Surrogate-model predictions

crystal & method & remark & W_sep [J m-2] \\
\hline
trigonal tin diselenide (0001) with a hexagonal titanium(0001) overlayer & surrogate r²SCAN+rVV10 & this method failed a lab check: work of separation & 3.79 \\
P63/mmc Tm(0001) on I4/mmm Na2HgO2(001) & surrogate r²SCAN+rVV10 & this method failed a lab check: work of separation & 2.66 \\
P-421c Pd4S(001) on Fd-3m Ge(110) & surrogate r²SCAN+rVV10 & this method failed a lab check: work of separation & 3.28 \\
cubic rubidium hexachloroplumbate (100) with a rhombohedral rhodium trifluoride (01-12) overlayer & surrogate r²SCAN+rVV10 & - & 0.72 \\
P6/mmm ThIr5(10-10) on P-31m CaSb2O6(11-20) & surrogate r²SCAN+rVV10 & this method failed a lab check: work of separation & 3.6 \\
hexagonal vanadium diboride (10-12) with a CsCl-type NdCd(110) overlayer & surrogate r²SCAN+rVV10 & - & 2.96 \\
tetragonal silver hexafluorotantalate (001) with a tetragonal RuIn3(001) overlayer & surrogate r²SCAN+rVV10 & - & 1.28 \\
I41md NbAs(001) on Fm-3m ScS(100) & surrogate r²SCAN+rVV10 & - & 2.22 \\